Machine-learning estimates, not calculations

## ScGe₂(021) on top of AlP(110)
estimated r²SCAN+rVV10 results
remark: this method failed a lab check: work of separation
ideal work of separation: 1.41 J m-2

## F-43m GaP(110) on Fm-3m KF(100)
estimated r²SCAN+rVV10 results
ideal work of separation: 0.26 J m-2

## BaSnO₃(100) on top of ZnTe(100)
estimated r²SCAN+rVV10 results
ideal work of separation: 1.29 J m-2

## Fm-3m LaBi(100) on P21/c HfO2(11-1)
estimated r²SCAN+rVV10 results
remark: this method failed a lab check: work of separation
ideal work of separation: 0.8 J m-2

## SiC(110) [F4̄3m] on top of La₂Zr₂O₇(110)
estimated r²SCAN+rVV10 results
ideal work of separation: 1.32 J m-2

## Au(111) on top of W₂C(111)
estimated r²SCAN+rVV10 results
ideal work of separation: 3.4 J m-2

## Pt₃Ge(101) on top of Co₂MnGa(110)
estimated r²SCAN+rVV10 results
ideal work of separation: 3.73 J m-2

## NiGe(011) on top of Ti₂GaN(0001)
estimated r²SCAN+rVV10 results
ideal work of separation: 3.87 J m-2

## Cmcm NiB(111) on Pnma CaSnO3(010)
estimated r²SCAN+rVV10 results
remark: this method failed a lab check: work of separation
ideal work of separation: 1.81 J m-2

## Fm-3m YB12(100) on P42/mnm RuO2(100)
estimated r²SCAN+rVV10 results
ideal work of separation: 3.66 J m-2

## MoSi₂(001) on top of α-W(110)
estimated r²SCAN+rVV10 results
ideal work of separation: 4.71 J m-2

## MgO(100) on top of ZnWO₄(010)
estimated r²SCAN+rVV10 results
ideal work of separation: 0.61 J m-2

## Sb(0001) in contact with V-terminated V₂AlC(0001)
estimated r²SCAN+rVV10 results
remark: this method has passed no lab check, and failed one on pairs that react
ideal work of separation: 2.22 J m-2

## YbSi₂(112̄0) on top of Ni₃Sn₄(201̄)
estimated r²SCAN+rVV10 results
ideal work of separation: 2.07 J m-2

## Sr₃BiN(110) on top of CuAlS₂(110)
estimated r²SCAN+rVV10 results
ideal work of separation: 1.14 J m-2

## TaS₂(0001) on top of Sr₂Nb₅O₉(001)
estimated r²SCAN+rVV10 results
ideal work of separation: 1.78 J m-2